single-layer PtSe2 on a RuAl(110) electrode / ML-r2SCAN+rVV10 / unrelaxed work of separation 1.81 J/m²
monolayer α-In2Se3 (tetrahedral In down) on TaSe2 / ML-r2SCAN+rVV10 / unrelaxed work of separation 0.24 J/m²
single-layer MoSi2N4 on an Al(111) electrode / ML-r2SCAN+rVV10 / unrelaxed work of separation 0.32 J/m²
single-layer PtS2 on a Ru(10-10) electrode / ML-r2SCAN+rVV10 / unrelaxed work of separation 3.37 J/m²